Ni3Sn4 on 6H-SiC(0001) | ML-r2SCAN with HSE06 band edges (remark: this method failed a lab check) | n-SBH 1.2 eV
Nb2Cr3Al (P31m) | ML-DFT-r2SCAN | ω_p 3.0 eV
InNaI₂ (R3m), v_Na defect | ML-r2SCAN+rVV10 with HSE06 band edges (remark: further charges may be stable) | transition level ε(0/-) measured from the VBM 0.4 eV
MnHgF₅ (P2₁/c) | ML-r2SCAN+U | hole effective mass 4 m_e
non-crystalline Si₂₄Se₆₃S₁₃ (at.%) | ML-r2SCAN+D3 (remark: a learned potential made the glass) | estimated electronic gap not counting tail states 2.2 eV
La₃NCl₆ (P-1), at a temperature of 300 K | ML-DFT-r2SCAN | lattice contribution to thermal conductivity in the isotopically pure limit 0.9 W/m-K
amorphous Zr38Hf36Ni26 oxide | ML-r2SCAN+rVV10 (remark: a learned potential made the glass) | E-modulus 137 GPa
β-Al₀.₅In₀.₂₅Ga₁.₂₅O₃/β-(AlₓGa₁₋ₓ)₂O₃ (x = 0.375) (substrate: β-Al₁.₅Ga₀.₅O₃(001)) | an ML model of a dielectric-dependent hybrid+SOC (remark: this method failed a lab check) | valence band offset E_v(β-Al₀.₅In₀.₂₅Ga₁.₂₅O₃) − E_v(β-Al₀.₇₅Ga₁.₂₅O₃) 0.2 eV
calcium (Ca) (I4₁/amd), dilute Ag impurity | ML-DFT-r2SCAN | enthalpy of dissolution of the solute from its elemental form 0.0 eV
monolayer MoSi2N4 on Td-WTe2 | ML-r2SCAN+rVV10 | work of separation without relaxation 0.3 J m⁻²
zinc selenite (ZnSeO₃) (P2₁/m), Znᵢ defect | ML-DFT-HSE06 (remark: further charges may be stable) | transition level ε(+/0) measured from the VBM 2.7 eV
Sr₃P₂O₈ (R-3m) | ML-DFT-r2SCAN | r2SCAN high-frequency relative permittivity 3.0
β-Al0.5Ga1.5O3/β-Al1.5In0.5O3 on β-Al0.5In0.25Ga1.25O3(−201) | an ML model of a dielectric-dependent hybrid+SOC (remark: this method failed a lab check) | conduction band offset E_c(β-Al₁.₅In₀.₅O₃) − E_c(β-Al₀.₅Ga₁.₅O₃) 0.7 eV
Al₈AgY₃ (R3m) | ML-DFT-r2SCAN | orientation-averaged linear expansion coefficient α(300 K) 13 ppm/°C
(221) Sc₄CN₃ surface (Pm-3m) | ML-RPBE | Cl adsorption energy (RPBE) -1.9 eV
strontium orthoborate (Sr₃(BO₃)₂) (R-3c), v_Sr defect, growth conditions most conducive to defect formation | ML-r2SCAN with HSE06 band edges (remark: further charges may be stable) | formation energy (E_F = E_g/2) 0.0 eV
InNiMg (P4₂/mmc) | ML-DFT-r2SCAN | ω_p 5.4 eV
Na2C2H (C2/c) | ML-DFT-r2SCAN | ΔH_f 0.0 eV per atom
ordered BaTe₀.₂₅S₀.₇₅ (Cmmm) | ML-r2SCAN and r2SCAN+rVV10 | optical dielectric constant 4.7
(100) Co2Si-type dinickel germanide surface | ML-DFT-r2SCAN | work function 4.8 eV
In₅Pt₂Sr₅ (C2/m) | ML-DFT-r2SCAN | ω_p 3.3 eV
P6₃mc Ru₇B₃(11-20) contact on R-3m Sr₂NI(0001) | ML-r2SCAN+rVV10 with HSE06 band edges (remark: this method failed a lab check) | n-SBH 0.9 eV
ReCdO₄Cl (C2/m) | ML-DFT-r2SCAN | hole effective mass 5 m_e
P-3m1 HfTe₂(0001) contact on I4₁/amd ZrSiO₄(100) | ML-r2SCAN+rVV10 with HSE06 band edges (remark: this method failed a lab check) | n-SBH 2.4 eV
Na2Bi2B2TeO10 (P21/c), Na migration by the interstitial mechanism, charge: 1, path: the easiest | ML-r2SCAN on a learned potential's paths | migration energy 0.3 eV
(11-21) Sn₂PtRhMg₄ surface (P-6m2) | ML-RPBE | H adsorption energy (RPBE) -0.3 eV
ordered In₀.₅Al₀.₅Sb (P-4m2), Sb_In defect | ML-DFT-HSE06 (remark: further charges may be stable) | transition level ε(+/0) measured from the VBM 0.7 eV
SrB2O4 (Pnnm) | ML-r2SCAN+rVV10 | bulk elastic modulus 84 GPa
CuLa₃GeSe₇ (P6₃), Mg_Cu defect | ML-DFT-HSE06 (remark: further charges may be stable) | transition level ε(+/0) measured from the VBM 2.1 eV
amorphous Hf63Si32Al5 oxide | ML-DFT-r2SCAN (remark: a learned potential made the glass) | low-frequency dielectric constant 12
aluminum nitride (AlN) (P6cc), (10-10)-oriented surface | ML-DFT-r2SCAN | E_vac − E_VBM 5.6 eV
non-crystalline Ga₁₃Ge₈₇ (at.%) | ML-r2SCAN with HSE06's shift (remark: a learned potential made the glass; this method failed a lab check) | estimated E_Tauc 0.5 eV